According to an ML model of the study of a defect (r²SCAN+rVV10, against HSE06's band edges, with one trapped carrier's self-interaction removed), Ta-site W in Ba3O15Ta4Zr [P4/mbm, #127] (remark: further charges may be stable) has a defect's formation energy in mid-gap, under the growth that favours it of -0.68 eV.
According to an ML model of the study of a defect (r²SCAN, against HSE06's band edges), Ta-site Os in LiO3Ta [R3c, #161] (remark: further charges may be stable) has a defect's formation energy in mid-gap, under the growth that favours it of 0.71 eV.
According to ML-r²SCAN with HSE06 band edges, interstitial S in perovskite CaHfS3 (Δμ at the growth limit of lowest defect ΔHf) (remark: further charges may be stable) has a formation energy with Fermi level in mid gap of 1.36 eV.
At the ML-r²SCAN with HSE06 band edges level, a C vacancy in C28H46Li2N4 [P-1, #2] (Δμ at the growth limit of lowest defect ΔHf) (remark: further charges may be stable) shows a formation energy with Fermi level in mid gap of 0.55 eV.
According to ML-r²SCAN with HSE06 band edges, Ag on In's site in BiInO3 [C2/c] (in the growth that favours it most) (remark: further charges may be stable) has a formation energy with Fermi level in mid gap of 0.91 eV.
At the ML-r²SCAN with HSE06 band edges level, V on Ga's site in Bi25GaO39 [P1] (in the growth that favours it most) (remark: further charges may be stable) shows a formation energy with Fermi level in mid gap of -0.62 eV.
According to ML-r²SCAN+rVV10 with HSE06 band edges, H on Se's site in Sn3GeSe4 [Pm] (in the growth that favours it most) (remark: further charges may be stable) has a formation energy with Fermi level in mid gap of 1.57 eV.
According to ML-r²SCAN with HSE06 band edges, Pd on K's site in K6Si2O7 [P21/c] (in the growth that favours it most) (remark: further charges may be stable) has a formation energy with Fermi level in mid gap of 1.45 eV.
At the ML-r²SCAN with HSE06 band edges level, Zr-site Al in BaN2Zr [P4/nmm, #129] (Δμ at the growth limit of lowest defect ΔHf) (remark: further charges may be stable) shows a formation energy with Fermi level in mid gap of 1.93 eV.
According to ML-r²SCAN with HSE06 band edges, O-site F in BiGeO3 [P-31m, #162] (Δμ at the growth limit of lowest defect ΔHf) (remark: further charges may be stable) has a formation energy with Fermi level in mid gap of 0.24 eV.
At the ML-r²SCAN with HSE06 band edges level, a Na vacancy in Cu6Li2NaS12Sb3 [P-6m2, #187] (Δμ at the growth limit of lowest defect ΔHf) (remark: further charges may be stable) shows a formation energy with Fermi level in mid gap of 0.47 eV.
According to an ML model of the study of a defect (r²SCAN, against HSE06's band edges), Au at an interstitial site in IrN2 [P21/c, #14] (remark: further charges may be stable) has a defect's formation energy in mid-gap, under the growth that favours it of 8.67 eV.
At the ML-r²SCAN+rVV10 with HSE06 band edges level, F on Se's site in In2NiGeTeSe8 [P1] (in the growth that favours it most) (remark: further charges may be stable) shows a formation energy with Fermi level in mid gap of 0.96 eV.
According to an ML model of the study of a defect (r²SCAN, against HSE06's band edges), H at an interstitial site in Ag4O7V2 [C2, #5] (remark: further charges may be stable) has a defect's formation energy in mid-gap, under the growth that favours it of 0.76 eV.
According to an ML model of the study of a defect (r²SCAN+rVV10, against HSE06's band edges), P at an interstitial site in GaInSb2 [P-4m2, #115] (remark: further charges may be stable) has a defect's formation energy in mid-gap, under the growth that favours it of 2.48 eV.
At the ML-r²SCAN with HSE06 band edges level, La vacancy in ScLaO3 [R-3c] (in the growth that favours it most) (remark: further charges may be stable) shows a formation energy with Fermi level in mid gap of -0.30 eV.
According to ML-r²SCAN+rVV10 with HSE06 band edges, H at an interstitial site in BeTe4Zn3 [P-43m, #215] (Δμ at the growth limit of lowest defect ΔHf) (remark: further charges may be stable) has a formation energy with Fermi level in mid gap of 1.63 eV.
At the ML model of the study of a defect (r²SCAN+rVV10, against HSE06's band edges, with one trapped carrier's self-interaction removed) level, Ta at an interstitial site in Au3CsK2Sb2 [R-3m, #166] (remark: further charges may be stable) shows a defect's formation energy in mid-gap, under the growth that favours it of 4.01 eV.
At the ML model of the study of a defect (r²SCAN+rVV10, against HSE06's band edges) level, H at an interstitial site in F8OSb2 [C2/c, #15] (remark: further charges may be stable) shows a defect's formation energy in mid-gap, under the growth that favours it of -0.27 eV.
According to ML-r²SCAN+rVV10 with HSE06 band edges, As-site O in AlAs18In16Y [Cmc21, #36] (Δμ at the growth limit of lowest defect ΔHf) (remark: further charges may be stable) has a formation energy with Fermi level in mid gap of 2.55 eV.
According to ML-r²SCAN with HSE06 band edges, a Sn vacancy in Ca5O9Sn2 [P321, #150] (Δμ at the growth limit of lowest defect ΔHf) (remark: further charges may be stable) has a formation energy with Fermi level in mid gap of 4.24 eV.
According to an ML model of the study of a defect (r²SCAN+rVV10, against HSE06's band edges), interstitial H in Be4TeSe3 [R3m] (remark: further charges may be stable) has a defect's formation energy in mid-gap, under the growth that favours it of 1.66 eV.
According to ML-r²SCAN with HSE06 band edges, Al-site Si in Al4CaO7 [Pnma, #62] (Δμ at the growth limit of lowest defect ΔHf) (remark: further charges may be stable) has a formation energy with Fermi level in mid gap of -1.06 eV.
At the ML model of the study of a defect (r²SCAN+rVV10, against HSE06's band edges, with one trapped carrier's self-interaction removed) level, Ra-site Fr in GeRa4S8Si [Pmc21, #26] (remark: further charges may be stable) shows a defect's formation energy in mid-gap, under the growth that favours it of -0.15 eV.